formula & functional & remark & W_sep [J m-2] \\
\hline
osmium(0001) coating on Sr-ended cubic perovskite-type SrVO3(001) & ML-r2SCAN+rVV10 & this method failed a lab check & 1.20 \\
iron(110) coating on Ti-ended 211 MAX-type Ti2AlC(0001) & ML-r2SCAN+rVV10 & this method failed a lab check & 4.91 \\
tungsten(110) coating on MnP-type palladium monosilicide (111) & ML-r2SCAN+rVV10 & this method failed a lab check & 4.11 \\
calcium(111) coating on rock salt-type magnesium oxide (001) & ML-r2SCAN+rVV10 & this method failed a lab check & 0.47 \\
nickel monoaluminide (110) coating on CuAl2-type ditantalum boride (101) & ML-r2SCAN+rVV10 & this method failed a lab check & 3.88 \\
Pb(111) on MgSiN2(100) (β-NaFeO2 structure) & ML-r2SCAN+rVV10 & this method failed a lab check & 1.02 \\
CuZn(110) coating on rock salt-type calcium oxide (001) & ML-r2SCAN+rVV10 & this method failed a lab check & 0.78 \\
palladium(001) coating on wurtzite-type gallium nitride (10−10) & ML-r2SCAN+rVV10 & this method failed a lab check & 2.45 \\
platinum(001) coating on carbon(0001) (graphite type) & ML-r2SCAN+rVV10 & this method failed a lab check & 0.61 \\
bismuth(0001) coating on valentinite-type antimony trioxide (100) & ML-r2SCAN+rVV10 & this method failed a lab check & 0.19 \\
Na(110) on WSi-ended W5Si3(110) (W5Si3 structure) & ML-r2SCAN+rVV10 & this method failed a lab check & 1.52 \\
CuPd(110) coating on ilmenite-type magnesium titanate (10−14) & ML-r2SCAN+rVV10 & this method failed a lab check & 1.07 \\
lead(111) coating on FeB-type zirconium monosilicide (111) & ML-r2SCAN+rVV10 & this method failed a lab check & 1.36 \\
nickel monoaluminide (110) coating on ζ-Fe2N-type dimolybdenum carbide (111) & ML-r2SCAN+rVV10 & this method failed a lab check & 3.02 \\
rhodium(111) coating on WSi-ended W5Si3-type pentatungsten trisilicide (110) & ML-r2SCAN+rVV10 & this method failed a lab check & 5.46 \\
CuZn(110) on SrO(110) (rock salt structure) & ML-r2SCAN+rVV10 & this method failed a lab check & 1.38 \\
strontium(111) coating on FeSi-type rhodium silicide (001) & ML-r2SCAN+rVV10 & this method failed a lab check & 2.23 \\
rhenium(0001) coating on molybdenum disilicide-type molybdenum disilicide (101) & ML-r2SCAN+rVV10 & this method failed a lab check & 4.53 \\
Na(110) on MgO(110) (rock salt structure) & ML-r2SCAN+rVV10 & this method failed a lab check & 1.10 \\
hafnium(0001) coating on wolframite-type magnesium tungstate (010) & ML-r2SCAN+rVV10 & this method failed a lab check & 2.06 \\
potassium(110) coating on matlockite-type bismuth oxychloride (001) & ML-r2SCAN+rVV10 & this method failed a lab check & 0.50 \\
titanium aluminide (101) coating on matlockite-type bismuth oxychloride (001) & ML-r2SCAN+rVV10 & this method failed a lab check & 0.50 \\
silver(111) coating on cubic perovskite-type potassium tantalate (110) & ML-r2SCAN+rVV10 & this method failed a lab check & 0.58 \\
rhenium(0001) coating on Re-ended rhenium diboride-type rhenium diboride (0001) & ML-r2SCAN+rVV10 & this method failed a lab check & 5.80 \\